ML-r²SCAN predicts that a-Ga₄₁.₁Ti₁.₇O₄₁.₁N₁₆ (remark: a learned potential made the glass) has a formation energy of -1.80 eV/atom.
ML-r²SCAN predicts that iron-zirconium-boron metallic glass (69 at.% Fe, 19 at.% Zr and 12 at.% B) (remark: a learned potential made the glass) has a ρ of 7.24 g cm⁻³.
ML-r²SCAN gives Gd2MoO5 in C2/m an E_f of -3.13 eV/atom.
ML-r²SCAN gives amorphous Fe34O18N48 at 2.618 g/cm³ (remark: a learned potential made the glass) a DC dielectric constant of 16.7.
ML-r2SCAN+rVV10 predicts that Cl₃CrH₁₁SbSn₅ in P-1, #2 has a compression modulus of 13.1 GPa.
ML-r2SCAN+rVV10 predicts that a-Sn-Si-Zn-O (cation ratio Sn:Si:Zn = 40:34:26) (remark: a learned potential made the glass) has a formation energy of -2.13 eV/atom.
ML-r2SCAN+rVV10 with HSE06 band edges gives Ti(0001) on a Ba₃As₂O₈(01-12) substrate (remark: this method failed a lab check) an n-type Schottky barrier of 1.28 eV.
ML-GGA-PBEsol predicts that a (114)-oriented surface of WRu₄Ga₃ intermetallic in I4/mmm, #139 has an electron work function of 4.87 eV.
ML-r²SCAN predicts that strontium magnesium sulfide (Sr₂MgS₃) in Pnma, #62 has a m_e* of 0.50 m0.
ML-r2SCAN, quasi-harmonic to first order predicts that titanium germanide (TiGe₃) in Cmcm, #63 has a r2SCAN-calculated average linear thermal expansivity at T = 300 K of 12.1 ×10⁻⁶ K⁻¹.
ML-HSE predicts that a Va_In center in indium tantalum oxide (In₂TaO₅) in P-1, #2 (remark: further charges may be stable) has an E(+1/0) - E_VBM of 0.79 eV.
ML-r²SCAN gives Hf₁₂Mg₃N₁₂O₄Y in Im-3m, #229 a G of 156 GPa.
ML-r²SCAN predicts that potassium lutetium beryllium fluoride (KLuBeF₆) in P2₁/m, #11 (remark: without LO-TO splitting) has a top zone-centre optical mode of 863 cm^-1.
ML-r2SCAN with HSE06 band edges predicts that Ti vacancy in TlCu3Ti2Se5 in Cmcm (in the growth that favours it most) (remark: further charges may be stable) has a formation energy with the Fermi level at midgap of 0.70 eV.
ML-r2SCAN+rVV10 with HSE06 band edges predicts that the ZrSiSe–ML InSe interface (remark: this method failed a lab check) has an n-type Schottky barrier of 0.83 eV.
an ML model of a dielectric-dependent hybrid + SOC predicts that the interface of β-Al₁.₅In₀.₅O₃ with β-In₀.₂₅Ga₁.₇₅O₃, pseudomorphic on β-Al₀.₅Ga₁.₅O₃(010) (remark: this method failed a lab check) has a conduction-band offset (β-In₀.₂₅Ga₁.₇₅O₃ minus β-Al₁.₅In₀.₅O₃) of -1.05 eV.
ML-r2SCAN+rVV10 gives Pnma NaMgF3(001) on P42/mnm TiO2(100) (remark: this method failed a lab check) a work of separation per unit area of 1.49 J m-2.
ML-HSE gives a Se_I center in Ba₃I₂S₄ in C2/c, #15 (remark: further charges may be stable) an E(0/-1) - E_VBM of 0.78 eV.
ML-HSE gives AcPdTl intermetallic in P-43m, #215 an estimated energy band gap of 0.00 eV.
ML-r2SCAN with HSE06 band edges gives a K_Ba center in barium tin oxide (Ba₄Sn₃O₁₀) in I4/mmm, #139 (remark: further charges may be stable) an E(+1/0) - E_VBM of 0.44 eV.
ML-r²SCAN gives Si(100) covered by Ta₅As₄, with S segregated at the interface an interfacial energy of 1.01 J m-2.
an ML model of a dielectric-dependent hybrid + SOC gives the interface of CaSn₀.₅Ti₀.₅O₃ with Ba₀.₅Ca₀.₅TiO₃, pseudomorphic on KTaO₃(001) (remark: this method failed a lab check) a conduction-band offset (Ba₀.₅Ca₀.₅TiO₃ minus CaSn₀.₅Ti₀.₅O₃) of -1.11 eV.
ML-r2SCAN+rVV10 gives amorphous Sb57Zn43 oxide (remark: a learned potential made the glass) a modulus of elasticity in tension of 94 GPa.
ML-HSE predicts that AtMg₃O₆ in R-3, #148 has an estimated energy band gap of 1.11 eV.